# Values estimated by a neural network for real and hypothetical materials

When Mo2Ta5 (C2/m, No. 12) is calculated with ML-r²SCAN, the elastic stiffness C11 is 330 GPa. We ran ML-r²SCAN on In7Ir2La (I4/mmm, No. 139) and found that its elastic stiffness C11 is 143 GPa.